# Estimates from a network trained on simulations for real and hypothetical materials

cubic perovskite potassium copper fluoride, K_Cu center by ML-r2SCAN with HSE06 band edges (remark: further charges may be stable) => (0/1-) CTL above the VBM 1.84 eV
cubic potassium antimonide [#225], Fe_Sb center by ML-HSE06 (remark: further charges may be stable) => (0/1-) CTL above the VBM 1.44 eV
Fe2PS3 [P21], Al on Fe's site by ML-DD-RSH-CAM (remark: further charges may be stable) => (0/1-) CTL above the VBM 0.71 eV
monoclinic Mo4ThCs4O16 [#15], Mo_Th center by ML-r2SCAN with HSE06 band edges (remark: further charges may be stable) => (0/1-) CTL above the VBM 3.90 eV
orthorhombic Zn4CdTe4Se [#44], Fe_Te center by ML-DD-RSH-CAM (remark: further charges may be stable) => (0/1-) CTL above the VBM 1.21 eV
cubic calcium oxide [#216], Si_O center by ML-r2SCAN with HSE06 band edges (remark: further charges may be stable) => (0/1-) CTL above the VBM 3.74 eV
Na2InAlTe4 [I-4], Na vacancy by ML-HSE06 (remark: further charges may be stable) => (0/1-) CTL above the VBM 0.35 eV
tetragonal GaMg2LiS4 [#121], P_S center by ML-r2SCAN with HSE06 band edges (remark: further charges may be stable) => (0/1-) CTL above the VBM 2.04 eV
K2Au2SnTe4 [P-1], I on Te's site by ML-DD-RSH-CAM (remark: further charges may be stable) => (0/1-) CTL above the VBM 1.20 eV
hexagonal gallium nitride [#194], C_N center by ML-HSE06 (remark: further charges may be stable) => (0/1-) CTL above the VBM 0.91 eV
orthorhombic In5Ba2P5 [#62], Si_P center by ML-HSE06 (remark: further charges may be stable) => (0/1-) CTL above the VBM 0.02 eV
GaAlP2 [P-4m2], C on P's site by ML-HSE06 (remark: further charges may be stable) => (0/1-) CTL above the VBM 0.05 eV
Bi(HSeO3)(SeO3) [Cc], Pb on Bi's site by ML-DD-RSH-CAM (remark: further charges may be stable) => (0/1-) CTL above the VBM 1.62 eV
rhombohedral In2Zn2O5 [#160], Mg_In center by ML-DD-RSH-CAM (remark: further charges may be stable) => (0/1-) CTL above the VBM 1.60 eV
tetragonal Ga2SiSe [#122], Mg_Ga center by ML-r2SCAN with HSE06 band edges (remark: further charges may be stable) => (0/1-) CTL above the VBM 0.54 eV
rhombohedral MgGeTe2 [#166], N_Te center by ML-HSE06 (remark: further charges may be stable) => (0/1-) CTL above the VBM 0.00 eV